According to ML-r2SCAN+rVV10, BL CrI3 (remark: this method failed a lab check) has an energy per unit area required to separate the layers of 0.212 J/m².